Learned estimates of DFT results (not simulated directly)

crystal, method, remark, shift in threshold voltage [V]
amorphous SiO2/HfO2 with an oxide layer of 75% Cs and 25% Nb, ML-r2SCAN meta-GGA, a learned potential made the glass; this method failed a lab check; the HfO2 is largely crystalline, -1.732
amorphous SiO₂/HfO₂ stack with an oxide layer whose cations are 75% scandium and 25% promethium, ML-r2SCAN meta-GGA, a learned potential made the glass; this method failed a lab check; the HfO2 is largely crystalline, -0.244
amorphous SiO₂/HfO₂ stack with an oxide layer whose cations are 50% indium and 50% neodymium, ML-r2SCAN meta-GGA, a learned potential made the glass; this method failed a lab check; the HfO2 is largely crystalline, -0.383
amorphous SiO2/HfO2 with an oxide layer of 75% Pm and 25% W, ML-r2SCAN meta-GGA, a learned potential made the glass; this method failed a lab check; the HfO2 is largely crystalline, -0.403
amorphous SiO2/HfO2 with an oxide layer of 50% Ga and 50% Tm, ML-r2SCAN meta-GGA, a learned potential made the glass; this method failed a lab check; the HfO2 is largely crystalline, -0.078
amorphous SiO₂/HfO₂ stack with an oxide layer whose cations are 75% tantalum and 25% lanthanum, ML-r2SCAN meta-GGA, a learned potential made the glass; this method failed a lab check; the HfO2 is largely crystalline, -0.264
amorphous SiO₂/HfO₂ stack with an oxide layer whose cations are 50% lithium and 50% polonium, ML-r2SCAN meta-GGA, a learned potential made the glass; this method failed a lab check; the HfO2 is largely crystalline, -1.015
amorphous SiO₂/HfO₂ stack with an oxide layer whose cations are 75% gadolinium and 25% lithium, ML-r2SCAN meta-GGA, a learned potential made the glass; this method failed a lab check; the HfO2 is largely crystalline, -0.616
amorphous SiO₂/HfO₂ stack with an oxide layer whose cations are 75% beryllium and 25% lithium, ML-r2SCAN meta-GGA, a learned potential made the glass; this method failed a lab check; the HfO2 is largely crystalline, -0.226
"amorphous SiO₂/HfO₂ with a mixed-oxide dipole layer (50% Nb, 50% Tm, 10.9×10¹⁴ cations/cm²)", ML-r2SCAN meta-GGA, a learned potential made the glass; this method failed a lab check; the HfO2 is largely crystalline, -0.078
amorphous SiO₂/HfO₂ stack with an oxide layer whose cations are 75% europium and 25% cerium, ML-r2SCAN meta-GGA, a learned potential made the glass; this method failed a lab check; the HfO2 is largely crystalline, -0.434
amorphous SiO₂/HfO₂ stack with an oxide layer whose cations are 75% molybdenum and 25% tungsten, ML-r2SCAN meta-GGA, a learned potential made the glass; this method failed a lab check; the HfO2 is largely crystalline, -0.223